Surrogate-model predictions

ML-estimated r2SCAN+rVV10 run on Al(001) on CaF2(110) (fluorite structure) (remark: this method failed a lab check: a work of adhesion's change between two substrates) finished: interfacial cleavage energy = 0.4 J/m²
ML-estimated r2SCAN+rVV10 run on Ibam Ti6Ge5(110) on Fm-3m HfB12(111) finished: work of separation (WoS) = 4.8 J/m²
ML-estimated r2SCAN+rVV10 run on Nb (110)/Ga7Te10 (01-12) stack (remark: this method failed a lab check: work of separation) finished: work of separation (WoS) = 2.4 J/m²
ML-estimated r2SCAN+rVV10 run on TiAl (101)/Si-terminated W5Si3 (110) interface (remark: this method has passed no lab check, and failed one on pairs that react) finished: interfacial cleavage energy = 3.3 J/m²
ML-estimated r2SCAN+rVV10 run on Nd2O3 (0001)/MnF2 (100) stack finished: work of separation (WoS) = 1.1 J/m²
ML-estimated r2SCAN+rVV10 run on Ti2InN (0001)/Ag (111) stack finished: work of separation (WoS) = 3.4 J/m²
ML-estimated r2SCAN+rVV10 run on TiH2 (112)/W2C (010) stack finished: work of separation (WoS) = 3.4 J/m²
ML-estimated r2SCAN+rVV10 run on FeAl6 (100)/PdCu3 (110) stack finished: work of separation (WoS) = 4 J/m²
ML-estimated r2SCAN+rVV10 run on ZrGe (010)/V (110) stack finished: work of separation (WoS) = 3.7 J/m²
ML-estimated r2SCAN+rVV10 run on Fm-3m PrH2(110) on P-4m2 Si3Ge(112) [diamond structure (110)] (remark: this method failed a lab check: work of separation) finished: work of separation (WoS) = 2.3 J/m²
ML-estimated r2SCAN+rVV10 run on DyH2 (111)/SrS2 (001) stack (remark: this method failed a lab check: work of separation) finished: work of separation (WoS) = 1.8 J/m²
ML-estimated r2SCAN+rVV10 run on Fm-3m Pt(100) on Fm-3m TbAs(100) finished: work of separation (WoS) = 3.2 J/m²
ML-estimated r2SCAN+rVV10 run on Cd (0001)/TiSi (110) interface (remark: this method has passed no lab check, and failed one on pairs that react) finished: interfacial cleavage energy = 1.4 J/m²
ML-estimated r2SCAN+rVV10 run on CuAu3 (110)/InGaO3 (0001) stack (remark: this method failed a lab check: work of separation) finished: work of separation (WoS) = 1.4 J/m²
ML-estimated r2SCAN+rVV10 run on HfSiS (001)/Na (111) stack finished: work of separation (WoS) = 0.6 J/m²
ML-estimated r2SCAN+rVV10 run on I4/mcm Fe2B(001) on Fm-3m Cs2TeCl6(100) (remark: this method failed a lab check: work of separation) finished: work of separation (WoS) = 0.4 J/m²